- a-Si0.57Ta0.33Mg0.1O1.032N0.688: ML-HSE (remark: a learned potential made the glass) predicted band gap Eg including band-tail states 3.35 eV
- amorphous Ge19As29Te41Se11: ML-HSE (remark: a learned potential made the glass) predicted band gap excluding tail states 1.48 eV